Neural-network predictions for possibly hypothetical materials.

amorphous Si75Al14Sr11 oxynitride with 37% N; ML-DFT-r2SCAN (remark: a learned potential made the glass); formation energy: -2.23 eV per atom
amorphous Si62Al32Sc6 oxynitride with 22% N; ML-DFT-r2SCAN (remark: a learned potential made the glass); formation energy: -2.54 eV per atom
aluminum tantalum silicon oxide glass (Ta/(Al+Ta+Si) = 0.36, Si/(Al+Ta+Si) = 0.26); ML-DFT-r2SCAN (remark: a learned potential made the glass); formation energy: -2.99 eV per atom
amorphous Si70Sr20Sc10 oxynitride with 11% N; ML-DFT-r2SCAN (remark: a learned potential made the glass); formation energy: -2.86 eV per atom
SiTaON glass (30.5 at.% Si, 4.2 at.% Ta, 53.6 at.% O and 11.8 at.% N); ML-DFT-r2SCAN (remark: a learned potential made the glass); formation energy: -2.49 eV per atom
Sb-S-Ga glass (31 at.% S and 24 at.% Ga, balance Sb); ML-r2SCAN+D3 (remark: a learned potential made the glass); formation energy: -0.27 eV per atom
lanthanum aluminum silicon oxide glass (Al/(La+Al+Si) = 0.29, Si/(La+Al+Si) = 0.26); ML-DFT-r2SCAN (remark: a learned potential made the glass); formation energy: -3.39 eV per atom
GeScON glass (33.5 at.% Ge, 2.1 at.% Sc, 52.8 at.% O and 11.6 at.% N); ML-DFT-r2SCAN (remark: a learned potential made the glass); formation energy: -1.85 eV per atom
aluminum yttrium silicon oxide glass (Y/(Al+Y+Si) = 0.33, Si/(Al+Y+Si) = 0.2); ML-DFT-r2SCAN (remark: a learned potential made the glass); formation energy: -3.33 eV per atom
amorphous Si38Sc34V28 oxynitride with 13% N; ML-DFT-r2SCAN (remark: a learned potential made the glass); formation energy: -2.83 eV per atom
Se-Si-Te-Ga glass (16 at.% Si, 16 at.% Te and 6 at.% Ga, balance Se); ML-r2SCAN+D3 (remark: a learned potential made the glass); formation energy: -0.23 eV per atom
aluminum magnesium silicon titanium oxide glass (Mg/(Al+Mg+Si+Ti) = 0.32, Si/(Al+Mg+Si+Ti) = 0.1, Ti/(Al+Mg+Si+Ti) = 0.09); ML-DFT-r2SCAN (remark: a learned potential made the glass); formation energy: -3.05 eV per atom
GeAlON glass (35.4 at.% Ge, 1.5 at.% Al, 43.6 at.% O and 19.6 at.% N); ML-DFT-r2SCAN (remark: a learned potential made the glass); formation energy: -1.59 eV per atom
amorphous Y46La41Ta7Ge6 oxide; ML-DFT-r2SCAN (remark: a learned potential made the glass); formation energy: -3.42 eV per atom
TaSiLaON glass (15.3 at.% Ta, 14 at.% Si, 4 at.% La, 56.1 at.% O and 10.7 at.% N); ML-DFT-r2SCAN (remark: a learned potential made the glass); formation energy: -2.70 eV per atom
Te-As-Sb glass (20 at.% As and 2 at.% Sb, balance Te); ML-r2SCAN+D3 (remark: a learned potential made the glass); formation energy: 0.12 eV per atom